# Neural-network predictions for real and hypothetical materials

Crystal & Symmetry & Case & Theory & Remark & Transition level below conduction band (+1/0) [eV] \\
\hline
CuBe2BS4 & Pmn2_1 & native S interstitial (S_i) & ML-hybrid DFT (HSE06) & further charges may be stable & 3.04 \\
MgZnGeTe4 & P321 & As on Ge's site & ML-DD-RSH-CAM & further charges may be stable & 0.62 \\